Within ML-r2SCAN, C₅H₄BrNO (No. 33) is found to have a predicted least direct gap slope with log volume of 1.28 eV. Within ML-r2SCAN, RbAg(HF2)2 (I222) is found to have a predicted least direct gap slope with log volume of -0.05 eV. Within ML-r2SCAN+U, SbIrF₆ (No. 163) is found to have a predicted least direct gap slope with log volume of -1.28 eV. SmVTeO6 (P-31c) was studied in ML-r2SCAN+U (remark: 4f levels left out), where its predicted least direct gap slope with log volume equals 0.17 eV. Within ML-r2SCAN+U, Al8V2Cu3O17 (P-1) is found to have a predicted least direct gap slope with log volume of -0.13 eV. CoP₂O₅ (No. 63) was studied in ML-r2SCAN+U, where its predicted least direct gap slope with log volume equals 1.01 eV. SrInAsO (No. 26) was studied in ML-r2SCAN, where its predicted least direct gap slope with log volume equals -2.52 eV. Within ML-r2SCAN+rVV10, Pb₄H₈CdI₂N₈ (No. 14) is found to have a predicted least direct gap slope with log volume of 0.38 eV. Within ML-r2SCAN, BaSrGe (No. 62) is found to have a predicted least direct gap slope with log volume of 1.64 eV. Within ML-r2SCAN, NaCaH₃ (No. 62) is found to have a predicted least direct gap slope with log volume of -0.55 eV. SnTeS (No. 156) was studied in ML-r2SCAN+rVV10, where its predicted least direct gap slope with log volume equals 0.72 eV. Within ML-r2SCAN, Sr4Sm2Cu2O9 (P-4n2) (remark: 4f levels left out) is found to have a predicted least direct gap slope with log volume of -0.56 eV. Within ML-r2SCAN, Na₃Sm(BO₃)₂ (No. 143) (remark: 4f levels left out) is found to have a predicted least direct gap slope with log volume of -5.44 eV. Within ML-r2SCAN+rVV10, C₇I₈CoTe₇ (No. 154) is found to have a predicted least direct gap slope with log volume of 0.51 eV. Within ML-r2SCAN, CsMgBe₃F₉ (No. 188) is found to have a predicted least direct gap slope with log volume of -4.35 eV. LiTi₂(PO₄)₃ (No. 167) was studied in ML-r2SCAN, where its predicted least direct gap slope with log volume equals -2.72 eV. WSeS (No. 160) was studied in ML-r2SCAN+rVV10, where its predicted least direct gap slope with log volume equals -0.04 eV. C8H7MnN3OS2 (P-1) was studied in ML-r2SCAN+rVV10, where its predicted least direct gap slope with log volume equals 1.02 eV. Within ML-r2SCAN+rVV10, C₈H₁₀Mn₂F₄N₄O₂ (No. 14) is found to have a predicted least direct gap slope with log volume of 1.95 eV. Na3CoO2 (C2) was studied in ML-r2SCAN, where its predicted least direct gap slope with log volume equals -1.13 eV. CaInF4 (P1) was studied in ML-r2SCAN, where its predicted least direct gap slope with log volume equals -2.61 eV. Cs₃KSrGdF₁₁ (No. 15) was studied in ML-r2SCAN, where its predicted least direct gap slope with log volume equals 0.10 eV. Ac2Cu2O2SeS (P4mm) was studied in ML-r2SCAN, where its predicted least direct gap slope with log volume equals -1.40 eV. SrZn₃Ti₄O₁₂ (No. 164) was studied in ML-r2SCAN, where its predicted least direct gap slope with log volume equals -1.30 eV. Rb4Ti4OI12 (Cm) was studied in ML-r2SCAN+U+rVV10, where its predicted least direct gap slope with log volume equals 0.39 eV. Within ML-r2SCAN, Li₂Si₃O₇ (No. 11) is found to have a predicted least direct gap slope with log volume of -3.08 eV. Fr2Cu5Si3N2O18 (P-4) was studied in ML-r2SCAN+U, where its predicted least direct gap slope with log volume equals -0.55 eV. Ba₃Sc₂MoO₉ (No. 12) was studied in ML-r2SCAN, where its predicted least direct gap slope with log volume equals 0.46 eV. Nd₂Ni₂Te₂PbSeO₁₅ (No. 195) was studied in ML-r2SCAN+U (remark: 4f levels left out), where its predicted least direct gap slope with log volume equals -1.47 eV. Within ML-r2SCAN+U, Dy₃MnO₆ (No. 148) (remark: 4f levels left out) is found to have a predicted least direct gap slope with log volume of 0.17 eV. Mg₆TaV₂O₁₁ (No. 14) was studied in ML-r2SCAN+U, where its predicted least direct gap slope with log volume equals 1.00 eV. C₁₆H₂₀Cs₂MgN₂O₂₂ (No. 2) was studied in ML-r2SCAN+rVV10, where its predicted least direct gap slope with log volume equals 0.54 eV.